amorphous Te0.37S0.36Ge0.27 by ML-r2SCAN+rVV10 (remark: a learned potential made the glass) => mass per unit volume 4.18 g/cm³